Crystal & Symmetry & System & Functional & Remark & Result \\
\hline
In0.4375Al0.125Ga0.4375As/Ga0.5625In0.4375As heterojunction grown on GaAs(001) & - & - & ML-HSE06 with spin–orbit coupling & this method failed a lab check & barrier height for holes going from the first layer to the second layer -0.07 eV \\
In3AgSb2Te2 & P-4m2, #115 & F at an interstitial site (F_i) & an ML model of the study of a defect (r2SCAN+rVV10, against HSE06's band edges) & further charges may be stable & defect formation enthalpy at mid-gap E_F under the growth conditions most favourable to the defect 0.89 eV \\
film of Sb(0001) on LiTaO3(11−20) & - & - & ML-r2SCAN+rVV10 with HSE06 band edges & - & n-type Schottky barrier 1.56 eV \\
AlSb(110)–ScGe interface & - & - & ML-r2SCAN meta-GGA & - & specific interfacial energy 0.50 J/m^2 \\
ZrCrPb2O6 & P-42m, #111 & - & ML-r2SCAN+U & without LO-TO splitting & highest Γ-point phonon frequency 736 cm⁻¹ \\
fcc Au(100) grown on cubic GaP(110) & - & - & ML-r2SCAN+rVV10 & this method failed a lab check & interface separation energy 1.47 J/m^2 \\
glassy 77.3SiO2·11.7Al2O3·11P2O5 & - & - & ML-r2SCAN+rVV10 & a learned potential made the glass & density 2.31 g/cm^3 \\
FeZnSi2 & Cm, #8 & - & ML-r2SCAN meta-GGA & - & estimated band-gap energy 0.00 eV \\
Rh4Al3Zr & R-3m, #166 & - & ML-r2SCAN meta-GGA & - & shear elastic modulus 59 GPa \\
ZnAlTa2 & P63/mmc, #194 & neutral Al vacancy (VAl), Al-rich conditions & ML-DFT (PBEsol) & - & defect formation energy 2.99 eV \\
Mg15Mn3Ni2P4Ir6 & I4/mmm, #139 & - & ML-r2SCAN meta-GGA & - & compression modulus 99 GPa \\
AlGaN2(000-1)–Pt5Ga3 interface & - & - & ML-r2SCAN with HSE06 band edges & this method failed a lab check & n-type Schottky barrier 2.26 eV \\
MoV12Si3 & Pmmm, #47 & vacancy-mediated vanadium self-diffusion, path: the easiest & ML-r2SCAN on a learned potential's paths & - & migration barrier 0.70 eV \\
NiWTe4 & P21/m & - & ML-r2SCAN+rVV10 & - & estimated band-gap energy 0.00 eV \\
ZnSe(110)–WB interface & - & - & ML-r2SCAN with HSE06 band edges & this method failed a lab check & n-type Schottky barrier 0.81 eV \\
glassy Ta15Ag11Sb74 & - & - & ML-r2SCAN meta-GGA & a learned potential made the glass & static relative permittivity 32.2 \\